Machine-learning estimates, not calculations

Crystal & Theory & Remark & Result \\
\hline
β′-TaRu(101)/monoclinic Ga4GeO8(001) & ML-r²SCAN+rVV10 & this method failed a lab check: work of separation & work of separation (WoS) 2.87 J/m^2 \\
cubic NaCl(110)/tetragonal CdGeAs2(100) & ML-r²SCAN+rVV10 & - & work of separation (WoS) 0.38 J/m^2 \\
cubic Pd3Sn(100)/L12 ThRh3(100) & ML-r²SCAN+rVV10 & - & work of separation (WoS) 4.43 J/m^2 \\
CuPd(110) on HfO2(−111) (baddeleyite structure) & ML-r²SCAN+rVV10 & this method failed a lab check: a work of adhesion's change between two substrates & interfacial cleavage energy 1.24 J/m^2 \\
I41/amd YSi2(001) on P-43m Cu3TaS4(110) & ML-r²SCAN+rVV10 & this method failed a lab check: work of separation & work of separation (WoS) 0.94 J/m^2 \\
tetragonal TiH2(101)/trigonal CaMg2N2(10-11) & ML-r²SCAN+rVV10 & this method failed a lab check: work of separation & work of separation (WoS) 1.04 J/m^2 \\
hexagonal AlB2(0001)/cubic HfRu(111) & ML-r²SCAN+rVV10 & - & work of separation (WoS) 4.71 J/m^2 \\
MAX-phase Zr2InN(0001)/fcc Al(111) & ML-r²SCAN+rVV10 & - & work of separation (WoS) 3.47 J/m^2 \\
fcc Ag(100)/orthorhombic Rb2PtS2(011) & ML-r²SCAN+rVV10 & this method failed a lab check: work of separation & work of separation (WoS) 0.52 J/m^2 \\
tetragonal TaO2(100)/cubic RbGeI3(110) & ML-r²SCAN+rVV10 & this method failed a lab check: work of separation & work of separation (WoS) 0.39 J/m^2 \\
cubic LaPb3(100)/cubic TiW(110) [bcc (110)] & ML-r²SCAN+rVV10 & - & work of separation (WoS) 2.36 J/m^2 \\
Pa-3 PdAs2(110) on Pnma PtGe(101) & ML-r²SCAN+rVV10 & - & work of separation (WoS) 1.79 J/m^2 \\
C15 YRh2(100)/PbFCl-type CaHBr(001) & ML-r²SCAN+rVV10 & this method failed a lab check: work of separation & work of separation (WoS) 0.51 J/m^2 \\
β-Mo2N(001)/cubic YPd3(111) & ML-r²SCAN+rVV10 & - & work of separation (WoS) 2.89 J/m^2 \\
Fd-3m TiW(100) [bcc (100)] on P42/mnm GeO2(100) & ML-r²SCAN+rVV10 & this method failed a lab check: work of separation & work of separation (WoS) 4.12 J/m^2 \\
Fm-3m Ni(111) on Fm-3m Ca(111) & ML-r²SCAN+rVV10 & - & work of separation (WoS) 2.72 J/m^2 \\